ML-HSE06+D3 predicts that Rb3NaTh2S6 in C2/m has a predicted E_gap of 3.78 eV.